These calculated values have been blurred a little, so none is exact

Q: What does approximate r2SCAN give for K migration by the interstitial mechanism in SnO2 (P42/mnm) (rutile, charge +1)?
A: The migration energy (along [0 0 1]) is 0.17 eV.

Task: estimate the approximate r2SCAN result for interstitial Au diffusion in ZrO2 (P21/c) (monoclinic, charge -1) (remark: The r2SCAN search in 96 sites also met a path whose top is at only about 1.3 eV).
Answer: long-range migration barrier (within the (1 0 0) plane) 1.84 eV